{"formula": "AlSbSe", "sg": "Cm", "xc": "ML-r2SCAN+rVV10 and r2SCAN", "maximum g_33 over all directions [mV m/N]": 135}
{"formula": "InIO2", "sg": "R-3m", "xc": "ML-r²SCAN", "optical reflectivity R at 633 nm [%]": 38.2}